Rough figures, taken from calculations and perturbed at random.

For tin replacing silicon at site 1 (surrounded by 1 Mo and 4 Si) in atomic plane 1 of sample 2 of an amorphous Mo0.33Si0.67 contact on silicon, the segregation energy ΔE_seg vs. bulk at the approximate r2SCAN (Ansatz, on VASP's structure, spin orbit: False) level of theory is -0.17 eV.
The approximate DFT-HSE06 prediction for the impurity energy on the Ga sublattice in the first atomic plane of GaAs, referenced to the principal interfacial site of Fe incorporated on Ga or In sites at the In0.25Ga0.75As/GaAs(001) heterojunction interface (1.56×10¹⁴ per cm²) is 0.05 eV.
The table lists the approximate DFT-r2SCAN minimum segregation energy for B in Ta at 550 K as about -2.97 eV.
With exchange and correlation described by approximate DFT-r2SCAN, the unrelaxed work of adhesion for a largely disordered Sr3Ni/amorphous Al2O3 stack (remark: a learned potential made the glass) is about 3.1 J m⁻².
In approximate DFT-HSE06, the metastable (5-/4-) thermodynamic transition level below the conduction band edge associated with a vacancy of Hf next to interstitial H in HfZrO4 (Pc, an ordered alloy) (remark: v_Hf–H_i(-5) may not be converged) is about 1.22 eV.
For reference, the approximate DFT-r2SCAN 3D migration barrier for migration of the manganese interstitial in Si (silicon) (No. 227, diamond-cubic, net charge 0, unpaired electrons: 3) (remark: The lowest form's or the saddle's largest moves, in the smaller cell and then in HSE06, add up to over 0.8 Å, so HSE06's value is less sure) is about 0.9 eV.
The approximate DFT-r2SCAN segregation energy E_seg from the Si0.75Ge0.25 interior for In in place of Ge or Si at the interface of Si0.75Ge0.25 on Si(110) (0.6×10¹⁴ per cm²) (remark: the alloy is an ordered stand-in) is about -0.01 eV.
For the tellurium–tellurium complex (TeAs–TeAs) in zinc-blende gallium(III) arsenide, we find the approximate DFT-HSE06 binding energy of the complex (neutral defects, positive = bound) to be about -0.8 eV.
In this work, the metastable donor ionization energy (0/+) for the carbon–aluminum complex (CN–AlGa) in wurtzite gallium(III) nitride (No. 186) at the approximate DFT-HSE06 level is 3.07 eV.
With approximate r2SCAN+rVV10 with HSE06 band edges, the n-type Schottky barrier for AuI(001) [P42/ncm] contacted by In(110) [I4/mmm] (remark: this method failed a lab check: a barrier's change between two metals on one substrate) is about 0.61 eV.
With exchange and correlation described by approximate r2SCAN+rVV10 with HSE06 band edges, the barrier height for holes going from Si3N4 to ZnS for Si3N4(10-10) [P31c] on ZnS(110) [F-43m] is about -0.40 eV.
Density functional theory with approximate r2SCAN with hybrid band edges puts the barrier height for holes going from GaN to B0.5Hf0.5O1.07N0.46 for the amorphous B0.5Hf0.5O1.07N0.46–GaN interface (remark: a learned potential made the glass) at about -0.48 eV.
The approximate DFT-HSE06 functional places the binding energy of the complex ((B_{C}-F_{C})^0 formed from B_{C}^- + F_{C}^+, positive = bound) for the fluorine–boron complex (FC–BC) in 4H-silicon carbide (No. 186) at 0.9 eV.
